Estimates, from a fitted model

Table. ML-estimated static dielectric constant.
BaMn2Si2Se7 is 11.6
(BrAg4)2Mn2(SeO4)3 is 9.7
MgH₈I₂C₂N₄O₂ is 4.70
niobium calcium nitride (Nb₀.₂Ca₀.₈N₁.₀₆) is 15.3
ErTiPO₆ is 14.9
ZnBr₂O₆ is 7.1
calcium lanthanum bismuth oxide (CaLaBiO₄) is 34.4
bismuth yttrium vanadium oxide (Bi₀.₆₂Y₀.₃₈VO₄) is 28.3
BeAlGeHO₅ is 7.1
Sr₂MgTeO₆ (space group Fm3̄m) is 14.1
Sr₂YbNb₀.₈V₀.₂Ce₀.₀₁₈O₆.₀₄ is 28.2
BiSbTeP₂ is 45.3
Y3MnCrCl3O7 is 11.5
TaSc₄ClO₈ is 17.3
chromium gallium oxide (Cr₁.₃₂Ga₀.₆₈O₃) is 11.3
CeGeTaO6 is 25.4